Crystal  Functional  Schottky barrier to the conduction band [eV]
Mg(0001)/Sr-ended SrSnO3(010) interface  ML-r²SCAN+rVV10 with HSE06 band edges  -0.12